Surrogate-model predictions

ML-predicted r2SCAN+rVV10 gives MgTe2 (110) with a Cu2O (110) overlayer a work per unit area to separate the interface into two free surfaces of 1.47 J/m². ML-predicted r2SCAN+rVV10 predicts that RuO2 (101) with a SrMg (110) overlayer has a work per unit area to separate the interface into two free surfaces of 3.34 J/m². ML-predicted r2SCAN+rVV10 gives Ta2B (211) with a Ni3Se2 (10-11) overlayer a work per unit area to separate the interface into two free surfaces of 3.14 J/m². ML-predicted r2SCAN+rVV10 gives I4/mcm Fe2B(211) on I41md NbAs(101) a work per unit area to separate the interface into two free surfaces of 3.37 J/m². ML-predicted r2SCAN+rVV10 gives MoSe2 (0001) with an YPO4 (100) overlayer a work per unit area to separate the interface into two free surfaces of 0.4 J/m². ML-predicted r2SCAN+rVV10 gives RuO2 (110) with a FePt (100) overlayer a work per unit area to separate the interface into two free surfaces of 2.76 J/m². ML-predicted r2SCAN+rVV10 gives NaBr (100) with a Cs2Se3 (010) overlayer a work per unit area to separate the interface into two free surfaces of 0.23 J/m². ML-predicted r2SCAN+rVV10 predicts that Bi2O2Se (101) with a ZrMo2O8 (20-1) overlayer has a work per unit area to separate the interface into two free surfaces of 0.45 J/m². ML-predicted r2SCAN+rVV10 predicts that DyCl3 (021) with a NaErS2 (0001) overlayer has a work per unit area to separate the interface into two free surfaces of 0.38 J/m². ML-predicted r2SCAN+rVV10 gives NbSi2 (10-10) with a MgAu (110) overlayer a work per unit area to separate the interface into two free surfaces of 2.16 J/m². ML-predicted r2SCAN+rVV10 gives RuAl (111) with a TaN (10-10) [P-6m2] overlayer a work per unit area to separate the interface into two free surfaces of 3.08 J/m². ML-predicted r2SCAN+rVV10 gives a film of Na (110) on zircon-structured ZrSiO4 (101) (remark: this method failed a lab check: a work of adhesion's change between two substrates) a reversible work per unit area to separate the interface into two free surfaces of 1.04 J/m². ML-predicted r2SCAN+rVV10 gives Ti2C (100) with an YSe (100) overlayer a work per unit area to separate the interface into two free surfaces of 1.59 J/m². ML-predicted r2SCAN+rVV10 predicts that Mg2Sn (111) with a NbO (110) overlayer (remark: this method failed a lab check: work of separation) has a work per unit area to separate the interface into two free surfaces of 1.36 J/m². ML-predicted r2SCAN+rVV10 predicts that Cd(0001) on KMgF3(110) (cubic perovskite structure) (remark: this method failed a lab check: a work of adhesion's change between two substrates) has a reversible work per unit area to separate the interface into two free surfaces of 0.36 J/m². ML-predicted r2SCAN+rVV10 gives SnO2 (110) with a Hf5Ge3 (10-10) overlayer (remark: this method failed a lab check: work of separation) a work per unit area to separate the interface into two free surfaces of 3.26 J/m². ML-predicted r2SCAN+rVV10 predicts that IrP3 (100) with a Mo2B (211) overlayer (remark: this method failed a lab check: work of separation) has a work per unit area to separate the interface into two free surfaces of 3.4 J/m². ML-predicted r2SCAN+rVV10 gives ThSiO4 (100) with a Pt6Si5 (001) overlayer (remark: this method failed a lab check: work of separation) a work per unit area to separate the interface into two free surfaces of 1.52 J/m². ML-predicted r2SCAN+rVV10 predicts that Cmcm YGe3(001) on P63/m Ba4Ta2O9(0001) (remark: this method failed a lab check: work of separation) has a work per unit area to separate the interface into two free surfaces of 0.73 J/m². ML-predicted r2SCAN+rVV10 predicts that YGe3 (010) with a MnPt (101) overlayer has a work per unit area to separate the interface into two free surfaces of 2.98 J/m². ML-predicted r2SCAN+rVV10 predicts that tetragonal GeO2 (110) with a LiTl (110) overlayer (remark: this method failed a lab check: work of separation) has a work per unit area to separate the interface into two free surfaces of 1.59 J/m². ML-predicted r2SCAN+rVV10 predicts that Al5C3N (0001) with an YTaO4 (010) overlayer has a work per unit area to separate the interface into two free surfaces of 0.72 J/m². ML-predicted r2SCAN+rVV10 gives BaBr2 (001) with a Ta (110) overlayer (remark: this method failed a lab check: work of separation) a work per unit area to separate the interface into two free surfaces of 0.69 J/m². ML-predicted r2SCAN+rVV10 predicts that Sc3InN (100) with a Ni5Ge3 (110) overlayer has a work per unit area to separate the interface into two free surfaces of 3.09 J/m².